These calculated values have been blurred a little, so none is exact.

Question: For diffusion of interstitial vanadium in ZnO (doubly positive, unpaired electrons: 3) (remark: In r2SCAN a form with the displaced host atom further from the guest, or the host further rearranged, lies up to 0.2 eV below the lowest compact form; At the lowest form or the saddle a carrier is only weakly bound, and spreads over much of the supercell), what is the migration energy for two-dimensional diffusion in the (0 0 1) plane in approximate hybrid DFT (HSE06)? Answer: 1.08 eV.
The approximate hybrid DFT (HSE06) number for the pair binding energy (positive if bound) for neutral pair from neutral constituents of a nearest-neighbor Sr_La–H_i pair in hexagonal La2O3 is about 4.5 eV.
If approximate r²SCAN+rVV10 is used for the Fd-3m TiW(111) [bcc (111)]/Pbcn W2C(010) interface, the resulting work of separation per unit area is about 5.76 J m⁻².
The predicted activation energy for diffusion for Si migration by the vacancy mechanism in W (Im-3m, bcc, on W's site, paired with a vacancy of W), using approximate DFT (r2SCAN), is 5.41 eV.
For diffusion of interstitial Si in rhombohedral YOF (net charge 0) (remark: In r2SCAN a form with the displaced host atom further from the guest, or the host further rearranged, lies up to 0.4 eV below the lowest compact form; In r2SCAN the search met a form with two or more host atoms on other elements' sites, 1.7 eV under the path's top), the migration energy for two-dimensional diffusion in the (0 0 1) plane at the approximate DFT (r2SCAN) level of theory is about 1.2 eV.
As for largely disordered LuZn on amorphous Al2O3 with 4.5 O/nm² between them (remark: a learned potential made the glass; doubtful), the Schottky barrier Φp with approximate r²SCAN with HSE06 band edges comes out at 5.20 eV.
The approximate DFT (r2SCAN) prediction for the interfacial segregation energy relative to bulk Si0.75Ge0.25 of an interstitial H atom at the Si0.75Ge0.25-on-Si(001) interface (0.84 × 10¹⁴ atoms per square centimeter) (remark: the alloy is an ordered stand-in) is 0.03 eV.
Approximate r²SCAN+rVV10 | R-3c Al2O3(01-12) on P-1 Ca2V2O7(100) | work of separation per unit area | about 1.7 J m⁻²
